Learned estimates of DFT results.

film of ZrGe on CdTe(001) by ML-DFT-r2SCAN => interfacial energy γ 0.51 J m⁻²
CuZn(110)–1L-BiOI interface by ML-r2SCAN+rVV10 => W_ad (unrelaxed) 0.34 J m⁻²